ML-r2SCAN with HSE06 band edges gives O on As's site in CoAs3 (Im-3) (remark: further charges may be stable) a transition level above valence band (0/-1) of 0.07 eV.
ML-r2SCAN predicts that Mg4GaNi6Bi4 (Imm2, orthorhombic) has a shear modulus of 40.6 GPa.
ML-r2SCAN gives amorphous Nb73Ba18Si9 oxide (remark: a learned potential made the glass) a static dielectric constant of 18.7.
ML-r2SCAN+rVV10 with HSE06 band edges predicts that a Tl(0001) contact to 1L SnS2 (remark: this method failed a lab check) has an electron barrier of 0.15 eV.
ML-r2SCAN gives a Mo2C contact to AlSb(110) an interface energy of 1.45 J/m².
an ML model of a dielectric-dependent hybrid with spin–orbit coupling predicts that the junction between BiGaO3 and YLu0.5Sc0.5O3, pseudomorphic on KTaO3(001) (remark: this method failed a lab check) has a hole barrier from the first layer into the second of 0.63 eV.
ML-r2SCAN+rVV10 gives Se14H16N14Zn (C2/m, monoclinic) (remark: without LO-TO splitting) a top optical phonon of 3775 cm⁻¹.
ML-r2SCAN predicts that the calcium–iridium anti-site defect pair in Ca16SiIr3O24 (R-3c, rhombohedral) (charge: 0) has an energy to exchange two nearby atoms of 2.78 eV.
ML-r2SCAN+rVV10 with HSE06 band edges predicts that a Zn(10-10) contact to 1L SnSe2 (remark: this method failed a lab check) has an electron barrier of 0.06 eV.
ML-r2SCAN+rVV10 with HSE06 band edges predicts that Pb(001) on CaF2(111) (fluorite structure) has an electron barrier of 3.69 eV.
ML-HSE06 predicts that Hf(OH)Cl (Pnma, orthorhombic) has an estimated band gap of 4.86 eV.
ML-r2SCAN predicts that CoRu2Ga3 (P4/mmm, tetragonal) has an estimated band gap of 0.00 eV.
ML-r2SCAN gives amorphous Zr43Co43B14 (remark: a learned potential made the glass) a formation energy of -0.17 eV/atom.
ML-r2SCAN gives ZrPdRh2 (Cmcm) a resistivity at 300 K of 17.9 μΩ cm.
ML-r2SCAN predicts that the (010) surface of Li4Tc3P4PbO16 (P-1, triclinic) (from the bulk band edges) has an ionization potential of 4.68 eV.
ML-r2SCAN gives NaSr3MoO6 (C2/c, monoclinic) a hole mass of 10.5 m_e.
ML-r2SCAN predicts that the arsenic–cobalt anti-site defect pair in LaCoAs (P-62m, hexagonal) (charge: 0) has an energy to exchange two nearby atoms of 2.12 eV.
ML-r2SCAN predicts that the (31-1) surface of Hf3Sb4 (C2/m, monoclinic) has a surface energy of 0.67 J/m².
ML-r2SCAN gives YMgAuO3 (R-3m, rhombohedral) (remark: without LO-TO splitting) a top optical phonon of 670 cm⁻¹.
ML-r2SCAN+D3 gives melt-quenched amorphous As13Ge17Sb32Se38 (remark: a learned potential made the glass) a formation energy of -0.06 eV/atom.
ML-r2SCAN+rVV10 gives BL LaBr2 (remark: this method failed a lab check) a work of separation of 0.201 J/m².
ML-r2SCAN+rVV10 with HSE06 band edges gives a Nd(0001) (P63/mmc) contact on ZnSe(110) (F-43m) (remark: this method failed a lab check; 4f levels left out) an electron barrier of 0.46 eV.
ML-r2SCAN predicts that a dilute Cu solute in Ag (Fm-3m) has a heat of solution from its element of 0.42 eV.
ML-r2SCAN gives KCe2N3 (P63/mmc, hexagonal) a shear modulus of 43.2 GPa.
ML-r2SCAN+U predicts that BaGdCu2O5 (P-62m, hexagonal) has a shear modulus of 48.8 GPa.
ML-HSE06 with spin–orbit coupling gives the junction between Ge0.65625Si0.34375 and Si0.5Ge0.375Sn0.125, pseudomorphic on In0.25Ga0.75As(110) (remark: this method failed a lab check) a hole barrier from the first layer into the second of 0.06 eV.
ML-r2SCAN gives HfCoRhCu (Pmmm, orthorhombic) a plasma frequency of 3.55 eV.
ML-r2SCAN+rVV10 with HSE06 band edges gives monolayer antimonene on Co(0001) (remark: this method failed a lab check) an electron barrier of 0.79 eV.
ML-HSE06 with spin–orbit coupling predicts that the junction between InAs and Ga0.4375Al0.5625Sb, pseudomorphic on Al0.8125Ga0.1875Sb(001) (remark: this method failed a lab check) has a hole barrier from the first layer into the second of -0.30 eV.
ML-DD-RSH-CAM gives a fluorine dopant on an oxygen site in InPO4 (Cmcm, orthorhombic) (remark: further charges may be stable) a transition level above valence band (+1/0) of 5.72 eV.
ML-r2SCAN predicts that Mg2Pd2In (R-3m, rhombohedral) has a mean linear thermal expansion at 300 K of 16.5 ppm/K.
ML-PBEsol gives Li4La3Ge4 (Immm, orthorhombic) a bulk modulus of 56 GPa.